| compound | symmetry | system | functional | remark | result |
|---|---|---|---|---|---|
| orthorhombic Y3GaS6 | Cmc2_1, No. 36 | (0 1 0) surface, from the bulk band edges | ML-HSE06 | - | ionization energy 7.60 eV |
| Os(0001) deposited on Ti-ended Ti2GaC(0001) | - | - | ML-r²SCAN+rVV10 | this method failed a lab check | work of separation 6.08 J/m² |
| triclinic RbCrP2S7 | P1, No. 1 | - | ML-r²SCAN and HSE06 | - | static permittivity 8.1 |
| Sn24Ge31Se25S20 glass | - | - | ML-r²SCAN+rVV10 | a learned potential made the glass | density 4.85 g/cm³ |